A fitted model's guesses (not simulated directly).

| crystal | space group | functional | result |
|---|---|---|---|
| BaMgCrF7 | P21/c | ML-r²SCAN | electronic dielectric permittivity εel (r2SCAN meta-GGA) 2.39 |
| UCr10Ag2Pd2S20 | P4/mmm | ML-r²SCAN | electronic dielectric permittivity εel (r2SCAN meta-GGA) 11.6 |
| indium tin sulfide In2SnS | I-42d | ML-r²SCAN | electronic dielectric permittivity εel (r2SCAN meta-GGA) 14.3 |
| Cs10O3F4 | Cmmm | ML-r²SCAN | electronic dielectric permittivity εel (r2SCAN meta-GGA) 3.07 |
| TlBe2B3O7 | C2/c | ML-r²SCAN | ion-clamped dielectric constant 2.94 |
| NiZrTeO6 | P-31c | ML-r2SCAN+U and HSE06 | ion-clamped dielectric constant 4.02 |
| SiSn2TePd3W2O18 | P-31c | ML-HSE06 | ion-clamped dielectric constant 5.97 |
| Cs3InGa3GeO7 | C2/c | ML-HSE06 | ion-clamped dielectric constant 3.53 |
| lanthanum scandium nitride LaSc2N3 | Immm | ML-r²SCAN | electronic dielectric permittivity εel (r2SCAN meta-GGA) 9.7 |
| barium tantalum oxide BaTa2O6 | Cmcm | ML-r²SCAN | electronic dielectric permittivity εel (r2SCAN meta-GGA) 4.61 |
| Al2Si4O11 | P-1 | ML-r²SCAN | electronic dielectric permittivity εel (r2SCAN meta-GGA) 2.39 |
| BaGaSi5O2N7 | P1 | ML-r2SCAN and HSE06 | ion-clamped dielectric constant 3.72 |
| ThGe4Te6Mo6S11 | P2_13 | ML-r²SCAN | electronic dielectric permittivity εel (r2SCAN meta-GGA) 13.4 |
| CaZnOTe | P6_3mc | ML-r²SCAN | ion-clamped dielectric constant 5.72 |
| Zn3Ga8PoSe16 | P-1 | ML-r2SCAN and r2SCAN+rVV10 | ion-clamped dielectric constant 7.11 |
| Nd3Be2Ga9FeS21 | P6_3 | ML-HSE06 | ion-clamped dielectric constant 5.69 |
| PbVO(P2O7) | P2_12_12_1 | ML-r2SCAN+U and HSE06 | ion-clamped dielectric constant 3.45 |
| intermetallic TiRuAl2 | F-43m | ML-HSE06 | ion-clamped dielectric constant 25.2 |
| barium tantalum oxide Ba4Ta2O9 | P-3c1 | ML-r²SCAN | ion-clamped dielectric constant 3.77 |
| ordered Cs1.5Rb0.5YbCdAs2 | P-1 | ML-r²SCAN | electronic dielectric permittivity εel (r2SCAN meta-GGA) 7.94 |
| Sr2(HF2)(PF6)F2 | P-1 | ML-r²SCAN | ion-clamped dielectric constant 2.02 |
| SrN4O4 | I4_1/amd | ML-HSE06 | ion-clamped dielectric constant 2.50 |
| thallium cerium molybdenum oxide TlCeMo2O8 | P-3m1 | ML-HSE06 | ion-clamped dielectric constant 3.14 |
| VCu3Si6Te11S2 | Cmm2 | ML-HSE06 | ion-clamped dielectric constant 8.7 |
| strontium cerium oxide SrCe2O4 | Pnma | ML-HSE06 | ion-clamped dielectric constant 4.00 |
| iron hafnium oxide Fe2Hf2O7 | P-1 | ML-HSE06 | ion-clamped dielectric constant 4.64 |
| Cs4PbB3 | P-43n | ML-r²SCAN | electronic dielectric permittivity εel (r2SCAN meta-GGA) 4.79 |
| cadmium scandium tungsten oxide Cd2ScWO6 | R-3m | ML-r2SCAN+U and HSE06 | ion-clamped dielectric constant 5.39 |
| magnesium tin sulfide Mg2SnS4 | Pnma | ML-HSE06 | ion-clamped dielectric constant 4.95 |
| cesium nickel hydride Cs3NiH5 | Cmcm | ML-r²SCAN | ion-clamped dielectric constant 3.67 |
| Ac6Y7BO21 | P-1 | ML-r²SCAN | ion-clamped dielectric constant 3.93 |
| barium manganese chromium oxide Ba4Mn2Cr4O17 | C2/m | ML-HSE06 | ion-clamped dielectric constant 4.46 |